Estimates, from a fitted model

For each compound: ML-estimated bulk modulus B [GPa]; ML-estimated thermal conductivity [W/(m K)]; ML-estimated Debye temperature [kelvins]
O4Ge, 19.8 5.4 299
AlMg3, 43.6 82 388
Ga2Al2MgO7, 149 6.9 600
BaTe2Se6 (Cmcm), 23.1 0.55 163
In6As, 40.5 18.5 143
Ti2TaNaO6, 153 2.49 490
Zn8Cd2Ge3H6S19, 46.7 1.70 296
Fe2Tl5S5 (I4mm), 24.3 0.69 145